Machine-learning estimates, not calculations

| crystal | method | remark | result |
|---|---|---|---|
| Cu3NbS4(110) (P-43m) deposited on Rb2Se(110) (Fm-3m) | ML-estimated r²SCAN+rVV10 | - | separation work 1.11 J/m² |
| V3Sb(110) (Pm-3n) deposited on Nb(100) (Im-3m) | ML-estimated r²SCAN+rVV10 | - | separation work 4.9 J/m² |
| YCu5(0001) (P6/mmm) deposited on GaSb(100) (F-43m) | ML-estimated r²SCAN+rVV10 | this method failed a lab check: work of separation | separation work 2.03 J/m² |
| LaCuO2(01-12) (R-3m) deposited on HgF2(100) (Fm-3m) | ML-estimated r²SCAN+rVV10 | - | separation work 1.52 J/m² |
| Bi(0001) (R-3m) deposited on ZrIr3(100) (Pm-3m) | ML-estimated r²SCAN+rVV10 | - | separation work 2.71 J/m² |
| TmMg(110) (Pm-3m) deposited on Bi2Se3(0001) (R-3m) | ML-estimated r²SCAN+rVV10 | this method failed a lab check: work of separation | separation work 2.3 J/m² |
| PdHg(101) (P4/mmm) deposited on KAlF4(001) (P4/mbm) | ML-estimated r²SCAN+rVV10 | this method failed a lab check: work of separation | separation work 0.23 J/m² |
| SrHg(110) (Pm-3m) deposited on Al(110) (Fm-3m) | ML-estimated r²SCAN+rVV10 | - | separation work 1.74 J/m² |
| Pnma ZrPtGe(001) on I41/amd Mo2N(100) | ML-estimated r²SCAN+rVV10 | - | separation work 3.32 J/m² |
| Ni3N(0001) (P6_322) deposited on Ir(110) (Fm-3m) | ML-estimated r²SCAN+rVV10 | - | separation work 5.02 J/m² |
| Cu(111) (Fm-3m) deposited on Ca2PI(10-14) (R-3m) | ML-estimated r²SCAN+rVV10 | this method failed a lab check: work of separation | separation work 1.16 J/m² |
| MoB2(01−12)/Rh(001) interface | ML-estimated r²SCAN+rVV10 | this method has passed no lab check, and failed one on pairs that react | ideal work of separation (W_sep) 4.84 J/m² |
| As2Te3(001) (C2/m) deposited on Sc2O2S(0001) (P6_3/mmc) | ML-estimated r²SCAN+rVV10 | - | separation work 0.28 J/m² |
| Si(111) (Fd-3m) deposited on LaN(100) (Fm-3m) | ML-estimated r²SCAN+rVV10 | - | separation work 1.59 J/m² |
| R-3m Y2C(0001) on Pm-3n Mo3Ge(111) | ML-estimated r²SCAN+rVV10 | - | separation work 2.98 J/m² |
| InTe(111) (Fm-3m) deposited on TiB(101) (Pnma) | ML-estimated r²SCAN+rVV10 | - | separation work 2.74 J/m² |
| Pd2Si(10-10) (P-62m) deposited on V3B2(100) (P4/mbm) | ML-estimated r²SCAN+rVV10 | - | separation work 4.24 J/m² |
| ThRh3(110) (Pm-3m) deposited on HfRu(110) (Pm-3m) | ML-estimated r²SCAN+rVV10 | - | separation work 4.72 J/m² |
| LaS(100) (Fm-3m) deposited on Sn(101) (I4_1/amd) | ML-estimated r²SCAN+rVV10 | - | separation work 1.29 J/m² |
| W5Si3(101) (I4/mcm) deposited on FePt(101) (P4/mmm) | ML-estimated r²SCAN+rVV10 | - | separation work 4.25 J/m² |
| Ru7B3(0001) (P6_3mc) deposited on Co(111) (Fm-3m) | ML-estimated r²SCAN+rVV10 | - | separation work 4.67 J/m² |
| TaSb2(001) (C2/m) deposited on BaWO4(101) (I4_1/a) | ML-estimated r²SCAN+rVV10 | this method failed a lab check: work of separation | separation work 1.45 J/m² |
| CsCl(100) (Pm-3m) deposited on YCuS2(100) (Pnma) | ML-estimated r²SCAN+rVV10 | - | separation work 0.76 J/m² |
| PtCoO2(11−20)/Y(0001) interface | ML-estimated r²SCAN+rVV10 | this method has passed no lab check, and failed one on pairs that react | ideal work of separation (W_sep) 4.74 J/m² |